Surrogate-model predictions

Ca_Ti–Ca_Sr in antiferrodistortive strontium titanium oxide was studied in ML-predicted HSE, where its binding energy Eb for (Ca_Sr-Ca_Ti)• from Ca_Sr× + Ca_Ti× + h⁺ (> 0 is attractive) equals 0.25 eV.

Within ML-HSE, Y_Si–Mg_Hf in hafnon (hafnium orthosilicate) (remark: shallow levels aren't counted) is found to have a (-2/-3) thermodynamic transition level above the valence band edge of 2.43 eV.

Se on O's site next to Ti on Hf's site in HfZrO4 (Pc) (an ordered alloy) was studied in estimated HSE (remark: shallow levels aren't counted), where its (0/-1) thermodynamic transition level above the valence band edge equals 3.84 eV.

Ga_In–Ag_In in bixbyite indium sesquioxide (Ia-3, cubic) was studied in ML-estimated HSE, where its binding energy Eb for (Ag_In-Ga_In)• from Ag_In• + Ga_In× (> 0 is attractive) equals 0.28 eV.

Within estimated HSE, Be on B's site next to interstitial Cl in h-BN (P63/mmc) is found to have a binding energy Eb for neutral pair from neutral constituents (> 0 is attractive) of 4.97 eV.

A pair made of Na at an interstitial site and vanadium incorporated on the C sublattice in 4H-carborundum was studied in estimated HSE (remark: shallow levels aren't counted), where its (+2/+1) thermodynamic transition level above the valence band edge equals 1.44 eV.

Within ML-estimated HSE, Sn_Mo–Mo_S in molybdenite (molybdenum(IV) sulfide) (P63/mmc, hexagonal) is found to have a binding energy Eb for n-type limit, EF = Ec (> 0 is attractive) of 0.43 eV.

Ge_Sc–Ga_Sc in bixbyite scandium(III) oxide was studied in ML-predicted HSE, where its binding energy Eb for EF = Ev + Eg/2 (> 0 is attractive) equals 0.23 eV.